These calculated values have been blurred a little, so none is exact

approximate HSE06 predicts that a complex of Sn on the Hf sublattice and the F interstitial at nearest-neighbour separation in monoclinic HfO2 [P21/c] (remark: Sn_Hf–F_i can rearrange into a lower defect) has a depth of the -1/-3 level below the CBM of 1.22 eV. approximate HSE06 predicts that a single O interstitial paired with a single Hf atom replacing Al at nearest-neighbour distance in α-Al2O3 has an energy of the +2/+1 transition below the conduction band bottom of 7.88 eV. approximate HSE06 predicts that As on Si's site next to O on C's site in 4H-SiC has a transition level below conduction band (+2/+1) of 2.22 eV. approximate HSE06 gives Al on In's site next to N on O's site in bixbyite In2O3 [Ia-3] a charge transition level (+1/0) below the conduction band minimum of 1.15 eV. approximate HSE06 gives Be on the B sublattice in the first coordination shell of a vacancy on the N sublattice in bulk hexagonal BN a +2/0 transition level relative to the CBM (downward) of 5.46 eV. approximate HSE06 gives the V_Ge-V_Si pair in zinc-blende SiGe (an ordered alloy) (remark: v_Ge–v_Si(0) can rearrange into a lower defect; v_Ge–v_Si can rearrange into a lower defect) a transition level below conduction band (+1/0) of 1.18 eV.